Predictions of a model fitted to DFT for known or invented materials:

When amorphous Zn70La30 oxynitride with 71% N is calculated with ML-r²SCAN with HSE06's shift (remark: a learned potential made the glass; this method failed a lab check), the estimated Tauc gap is 2.26 eV.
When glassy Ti0.33As0.2Se0.47 is calculated with ML-r²SCAN with HSE06's shift (remark: a learned potential made the glass; this method failed a lab check), the estimated Tauc gap is 1.73 eV.
We ran ML-r²SCAN with HSE06's shift on amorphous Si60Zr30Ni10 oxide (remark: a learned potential made the glass; this method failed a lab check) and found that its estimated Tauc gap is 5.59 eV.
When glassy Hf0.51Ta0.26Al0.23O2.015 is calculated with ML-r²SCAN with HSE06's shift (remark: a learned potential made the glass; this method failed a lab check), the estimated Tauc gap is 4.98 eV.
When glassy Ge0.03Si0.09Te0.05Se0.83 is calculated with ML-r²SCAN with HSE06's shift (remark: a learned potential made the glass; this method failed a lab check), the estimated Tauc gap is 1.45 eV.
We ran ML-r²SCAN with HSE06's shift on glassy Ti0.15In0.08Sb0.77 (remark: a learned potential made the glass; this method failed a lab check) and found that its estimated Tauc gap is 0.77 eV.
We ran ML-r²SCAN with HSE06's shift on glassy Ge0.25As0.32Sb0.11Te0.32 (remark: a learned potential made the glass; this method failed a lab check) and found that its estimated Tauc gap is 0.49 eV.
We ran ML-r²SCAN with HSE06's shift on glassy SiYOxNy (Si:Y = 59:41, O:N = 66:34) (remark: a learned potential made the glass; this method failed a lab check) and found that its estimated Tauc gap is 4.71 eV.
When amorphous Ti41Zr37Hf22 oxynitride with 60% N is calculated with ML-r²SCAN with HSE06's shift (remark: a learned potential made the glass; this method failed a lab check), the estimated Tauc gap is 2.86 eV.
When glassy Ta0.21Sn0.11Se0.68 is calculated with ML-r²SCAN with HSE06's shift (remark: a learned potential made the glass; this method failed a lab check), the estimated Tauc gap is 1.57 eV.
We ran ML-r²SCAN with HSE06's shift on glassy Si0.21Te0.48S0.31 (remark: a learned potential made the glass; this method failed a lab check) and found that its estimated Tauc gap is 0.88 eV.
We ran ML-r²SCAN with HSE06's shift on amorphous Sn53Ga25Si22 oxide (remark: a learned potential made the glass; this method failed a lab check) and found that its estimated Tauc gap is 2.92 eV.
We ran ML-r²SCAN with HSE06's shift on glassy Sn0.75Ga0.13In0.12O1.88 (remark: a learned potential made the glass; this method failed a lab check) and found that its estimated Tauc gap is 2.23 eV.
We ran ML-r²SCAN with HSE06's shift on amorphous Sb32Co21Te47 (remark: a learned potential made the glass; this method failed a lab check) and found that its estimated Tauc gap is 0.99 eV.
We ran ML-r²SCAN with HSE06's shift on amorphous La61Si17Hf18Ba4 oxide (remark: a learned potential made the glass; this method failed a lab check) and found that its estimated Tauc gap is 5.46 eV.
We ran ML-r²SCAN with HSE06's shift on amorphous Hf72Fe28 oxynitride with 50% N (remark: a learned potential made the glass; this method failed a lab check) and found that its estimated Tauc gap is 3.05 eV.
When glassy Nb0.87Ta0.13O2.5 is calculated with ML-r²SCAN with HSE06's shift (remark: a learned potential made the glass; this method failed a lab check), the estimated Tauc gap is 4.16 eV.
We ran ML-r²SCAN with HSE06's shift on glassy Ti0.14Si0.33As0.53 (remark: a learned potential made the glass; this method failed a lab check) and found that its estimated Tauc gap is 1.51 eV.
We ran ML-r²SCAN with HSE06's shift on glassy SiAlOxNy (Si:Al = 88:12, O:N = 33:67) (remark: a learned potential made the glass; this method failed a lab check) and found that its estimated Tauc gap is 4.95 eV.
We ran ML-r²SCAN with HSE06's shift on glassy W0.27Sb0.39Se0.34 (remark: a learned potential made the glass; this method failed a lab check) and found that its estimated Tauc gap is 1.23 eV.
We ran ML-r²SCAN with HSE06's shift on glassy Ge0.17Si0.19Te0.6Se0.04 (remark: a learned potential made the glass; this method failed a lab check) and found that its estimated Tauc gap is 0.81 eV.
When glassy W0.08Sc0.05Sb0.09Te0.78 is calculated with ML-r²SCAN with HSE06's shift (remark: a learned potential made the glass; this method failed a lab check), the estimated Tauc gap is 0.69 eV.
When amorphous Ni47Al34Hf19 oxide is calculated with ML-r²SCAN with HSE06's shift (remark: a learned potential made the glass; this method failed a lab check), the estimated Tauc gap is 4.62 eV.
When glassy Nb0.51Hf0.28Ta0.21O2.36 is calculated with ML-r²SCAN with HSE06's shift (remark: a learned potential made the glass; this method failed a lab check), the estimated Tauc gap is 4.31 eV.
We ran ML-r²SCAN with HSE06's shift on glassy TiOxNy (O:N = 15:85) (remark: a learned potential made the glass; this method failed a lab check) and found that its estimated Tauc gap is 2.79 eV.
When glassy Ge0.51Te0.27Se0.22 is calculated with ML-r²SCAN with HSE06's shift (remark: a learned potential made the glass; this method failed a lab check), the estimated Tauc gap is 0.49 eV.
When glassy P0.47Lu0.36Si0.17O2.055 is calculated with ML-r²SCAN with HSE06's shift (remark: a learned potential made the glass; this method failed a lab check), the estimated Tauc gap is 6.92 eV.
When amorphous Ge46S36Te18 is calculated with ML-r²SCAN with HSE06's shift (remark: a learned potential made the glass; this method failed a lab check), the estimated Tauc gap is 0.76 eV.
We ran ML-r²SCAN with HSE06's shift on glassy In0.17Te0.44Se0.39 (remark: a learned potential made the glass; this method failed a lab check) and found that its estimated Tauc gap is 0.75 eV.
When amorphous Al41Fe24Y22Mg13 oxynitride with 28% N is calculated with ML-r²SCAN with HSE06's shift (remark: a learned potential made the glass; this method failed a lab check), the estimated Tauc gap is 3.74 eV.
We ran ML-r²SCAN with HSE06's shift on glassy Zr0.66Mg0.34O1.66 (remark: a learned potential made the glass; this method failed a lab check) and found that its estimated Tauc gap is 5.27 eV.
When amorphous As27Ga33S40 is calculated with ML-r²SCAN with HSE06's shift (remark: a learned potential made the glass; this method failed a lab check), the estimated Tauc gap is 1.67 eV.